Zr2Ni on O-terminated diamond(001) was studied in ML-r2SCAN with HSE06 band edges (remark: this method failed a lab check), where its Φ_Bn equals 3.1 eV.